Estimated by a model fitted to DFT

Nb2AlC(10-10) deposited on AgAlTe2(101) / surrogate r²SCAN+rVV10 (remark: this method failed a lab check: work of separation) / work of separation: 1.03 J/m²